Surrogate-model predictions

We ran ML-estimated HSE06 on Y at a Hf site beside Sn substituting for Hf in polar orthorhombic HfO2 in Pca21 and found that its binding energy, neutral complex from neutral partners is 0.16 eV. When the interstitial I atom with charge -1 in Al2O3 (corundum) is calculated with ML-predicted HSE06, the kinetic barrier to long-range diffusion is 1.53 eV. We ran ML-estimated HSE06 on tantalum on the gallium site beside a Ge_Ga substitution in monoclinic Ga2O3 (remark: shallow levels aren't counted) and found that its +3/+2 level relative to the VBM is 3.01 eV.